# Output of a DFT surrogate for possibly hypothetical materials (not calculations)

ML-r2SCAN+rVV10 gives GaSCl in #12 a hole effective mass of 1.52 m₀.
ML-r2SCAN+rVV10 predicts that strontium bismuth oxide (SrBi$_2$O$_4$) in #12 has a hole effective mass of 2.47 m₀.
ML-r2SCAN+U gives CaV3(P2O7)2 in P21/c a hole effective mass of 33 m₀.
ML-r2SCAN+rVV10 gives MoSe7Br10 in P42/mmc a hole effective mass of 4.3 m₀.
ML-r2SCAN+rVV10 gives lithium cadmium tin antimonide (Li$_6$Cd$_5$SnSb$_4$) in #1 a hole effective mass of 0.295 m₀.
ML-DFT (r2SCAN) predicts that SnSrTeP$_2$O$_{11}$ in #2 has a hole effective mass of 5.3 m₀.
ML-r2SCAN+rVV10 predicts that UNa$_2$I$_4$Cl$_2$ in #12 has a hole effective mass of 5.1 m₀.
ML-r2SCAN+rVV10 predicts that Rb6Mg7Ga2Te10Se3 in P1 has a hole effective mass of 1.85 m₀.
ML-r2SCAN+rVV10 gives C8H6O2N2S4 in P-1 a hole effective mass of 3.4 m₀.
ML-r2SCAN+rVV10 predicts that thallium scandium plutonium sulfide (Tl$_3$ScPu$_2$S$_6$) in #12 has a hole effective mass of 6.6 m₀.
ML-DFT (r2SCAN) predicts that Al$_6$BeSr$_3$O$_{12}$F$_2$ in #1 has a hole effective mass of 8.0 m₀.
ML-DFT (r2SCAN) predicts that Nb$_3$Rb$_3$TeSe$_2$O$_{18}$ in #15 has a hole effective mass of 8.0 m₀.
ML-r2SCAN+U predicts that actinium magnesium osmium oxide (Ac$_2$MgOsO$_8$) in #2 has a hole effective mass of 3.8 m₀.
ML-DFT (r2SCAN) predicts that radium scandium sulfide (RaSc$_2$S$_4$) in #12 has a hole effective mass of 0.81 m₀.
ML-r2SCAN+rVV10 gives C$_{16}$H$_{19}$FeO$_3$Ge in #1 a hole effective mass of 25.8 m₀.
ML-DFT (r2SCAN) predicts that LaKGeO$_4$ in #36 has a hole effective mass of 5.7 m₀.